Crystal, Theory, Interfacial energy σ [J/m2]
Cu on β-Ga2O3(001), ML-r2SCAN meta-GGA, 1.91
Zr3Si2–AlGaN2(0001) interface, ML-r2SCAN meta-GGA, 0.16
YIn3–ZnTe(001) interface, ML-r2SCAN meta-GGA, -0.12
WN–SiGe(110) interface, ML-r2SCAN meta-GGA, -1.16
Ru2Si–ZnSe(110) interface, ML-r2SCAN meta-GGA, 1.41
Fe3Si–3C-SiC(110) interface, ML-r2SCAN meta-GGA, 3.09
BaGe on 3C-SiC(001), ML-r2SCAN meta-GGA, 1.66
TiAl2–GaAs(110) interface, ML-r2SCAN meta-GGA, 0.95
Ta2Ni–F-terminated diamond(110) interface, ML-r2SCAN meta-GGA, -2.49
ScAg–InGaAs2(110) interface, ML-r2SCAN meta-GGA, -1.06
LaSi2–ZnO(0001) interface, ML-r2SCAN meta-GGA, -3.86
Ti3Pd5–AlGaN2(0001) interface, ML-r2SCAN meta-GGA, 0.80
ScNiGa2–H-terminated diamond(110) interface, ML-r2SCAN meta-GGA, 0.49
ErPt2–Si(111) interface, ML-r2SCAN meta-GGA, -0.10
TiPdGe on ZnS(110), ML-r2SCAN meta-GGA, 0.63
Mo2N–AlAs(110) interface, ML-r2SCAN meta-GGA, 1.33